These calculated values have been blurred a little, so none is exact

approximate HSE06 gives the Al monovacancy directly beside a vacancy on the O sublattice in θ-Al2O3 in C2/m a transition level above valence band (+2/+1) of 0.27 eV.

approximate HSE06 predicts that a nearest-neighbor pair of a missing O atom and Sc in place of one Hf atom in polar orthorhombic HfO2 has a transition level below conduction band (-1/-3) of 0.81 eV.